Machine-learning estimates, not calculations

corundum aluminum(III) oxide in R-3c, No. 167, interstitial chromium (Cr_i) diffusion, q = +1
functional: estimated r2SCAN
migration barrier: 3.23 eV